Q: What does ML-r2SCAN+rVV10 give for amorphous Cu55W24Si17In4 oxide (remark: a learned potential made the glass)?
A: The average number of nearest neighbors per cation is 4.7.

Task: estimate the ML-r2SCAN+rVV10 result for amorphous barium niobium oxide (Ba0.58Nb0.42O1.63) (remark: a learned potential made the glass).
Answer: average number of nearest neighbors per cation 6.4

Q: What does ML-r2SCAN+rVV10 give for a-(Si0.7Hf0.3)O2 (remark: a learned potential made the glass)?
A: The average number of nearest neighbors per cation is 4.5.

Task: estimate the ML-r2SCAN+rVV10 result for Ge0.6Ca0.3B0.1O0.508N0.762 glass (remark: a learned potential made the glass).
Answer: average number of nearest neighbors per cation 4.6

Task: estimate the ML-r2SCAN+rVV10 result for amorphous silicon lanthanum boron tantalum oxide (Si0.5La0.29B0.14Ta0.07O1.82) (remark: a learned potential made the glass).
Answer: average number of nearest neighbors per cation 4.9

Q: What does ML-r2SCAN+rVV10 give for a-Si17.3Sn14.8Al4O51.1N12.8 (remark: a learned potential made the glass)?
A: The average number of nearest neighbors per cation is 4.6.

Task: estimate the ML-r2SCAN+rVV10 result for a-La21.8Si10.3Zn9O52.5N6.5 (remark: a learned potential made the glass).
Answer: average number of nearest neighbors per cation 5.6

Task: estimate the ML-r2SCAN+rVV10 result for amorphous tin indium germanium oxide (Sn0.62In0.26Ge0.12O1.87) (remark: a learned potential made the glass).
Answer: average number of nearest neighbors per cation 5.7

Q: What does ML-r2SCAN+rVV10 give for amorphous hafnium aluminum strontium oxide (Hf0.51Al0.31Sr0.18O1.665) (remark: a learned potential made the glass)?
A: The average number of nearest neighbors per cation is 5.8.

Q: What does ML-r2SCAN+rVV10 give for amorphous lanthanum zirconium yttrium tantalum oxide (La0.51Zr0.2Y0.16Ta0.13O1.73) (remark: a learned potential made the glass)?
A: The average number of nearest neighbors per cation is 6.6.

Task: estimate the ML-r2SCAN+rVV10 result for amorphous Bi36Ti35Nb17Ta12 oxide (remark: a learned potential made the glass).
Answer: average number of nearest neighbors per cation 5.7

Q: What does ML-r2SCAN+rVV10 give for amorphous Ga-doped Bi2O3 (7 cation % Ga) (remark: a learned potential made the glass)?
A: The average number of nearest neighbors per cation is 4.9.

Q: What does ML-r2SCAN+rVV10 give for amorphous In48Si40Ge6Ga6 oxide (remark: a learned potential made the glass)?
A: The average number of nearest neighbors per cation is 4.8.

Task: estimate the ML-r2SCAN+rVV10 result for amorphous Ti67Cu21In12 oxide (remark: a learned potential made the glass).
Answer: average number of nearest neighbors per cation 5.5

Q: What does ML-r2SCAN+rVV10 give for a-(Zr0.55Ge0.25Hf0.2)O2 (remark: a learned potential made the glass)?
A: The average number of nearest neighbors per cation is 6.0.

Task: estimate the ML-r2SCAN+rVV10 result for amorphous boron potassium silicon aluminum oxide (B0.35K0.32Si0.24Al0.09O1.3) (remark: a learned potential made the glass).
Answer: average number of nearest neighbors per cation 4.6